At the ML-r2SCAN level, RhLi2Sb (space group F-43m) shows a resistivity ρ at 300 K of 20.3 μΩ·cm. At the ML-PBEsol level, TiTa2HfGe2 (space group F-43m) shows a resistivity ρ at 300 K of 38.8 μΩ·cm.